According to ML-r²SCAN+rVV10, FeSc2Co (I4/mcm) has a modulus of rigidity of 41.7 GPa.